Machine-learning estimates, not calculations

Within ML-r2SCAN+rVV10, P-6m2 WC(10-10) on Pnma BeAl2O4(100) (remark: this method failed a lab check: work of separation) is found to have a work of interfacial separation of 1.22 J/m^2.
Within ML-r2SCAN+rVV10, β′-TaRu(110) with a tetragonal NbAs(001) overlayer is found to have a work of interfacial separation of 5.11 J/m^2.
Within ML-r2SCAN+rVV10, Au(001) on MoSi-ended Mo3Si(001) (A15 structure) (remark: this method has passed no lab check, and failed one on pairs that react) is found to have a work of separation (WoS) of 2.93 J/m^2.
Within ML-r2SCAN+rVV10, cubic Ar(100) with an α-Al(110) overlayer (remark: this method failed a lab check: work of separation) is found to have a work of interfacial separation of 0.15 J/m^2.